Machine-learning estimates, not calculations

surrogate HSE06 predicts that Pd on Si's site next to interstitial Cl in diamond cubic Si (Fd-3m) has a binding energy (attraction positive) for Pd_Si(0) + Cl_i(+1) → Pd_Si–Cl_i(+1) of 0.98 eV. estimated HSE06 predicts that the Mg_Zr-Nb_Zr pair in baddeleyite (ZrO2) (remark: shallow levels aren't counted) has a transition level above valence band (-1/-2) of 4.24 eV. ML-HSE06 gives La on Hf's site next to Te on O's site in polar orthorhombic HfO2 a binding energy, neutral complex from neutral partners of 1.69 eV. surrogate HSE06 gives the 1NN complex of a single I atom replacing C with a single F atom replacing C in 4H-SiC (P63mc) a binding energy evaluated at the conduction band's bottom of 1.94 eV. surrogate HSE06 predicts that one Al atom in an interstitial position next to the Lu_Al substitutional defect in wurtzite AlN (remark: shallow levels aren't counted) has a CBM-referenced depth of ε(+2/+1) of 1.94 eV.